ML estimates for real and hypothetical materials

ML-r²SCAN+U gives MnTl2Ge2O6 (space group #58) an electron band mass of 0.51 mₑ.

ML-r2SCAN predicts that PtOsInSrO8 (space group #1) has an electron band mass of 4.3 mₑ.

ML-HSE06 with spin-orbit coupling where it matters, over all directions gives Ag3CsS2 (space group #12) an electron band mass of 0.270 mₑ.

ML-r²SCAN+rVV10 gives PaK2LiSe4 (space group #10) an electron band mass of 9.9 mₑ.

ML-r²SCAN+rVV10 gives PbCo6Cr4BaO21 (space group #36) an electron band mass of 14.0 mₑ.

ML-r²SCAN+rVV10 gives LaGaTe3 (space group P21/m) an electron band mass of 0.40 mₑ.

ML-r²SCAN+rVV10 predicts that Ca6Sr2NaRb4K3Sb8 (space group #99) has an electron band mass of 0.43 mₑ.

ML-r2SCAN predicts that WBeN2 (space group #58) has an electron band mass of 0.64 mₑ.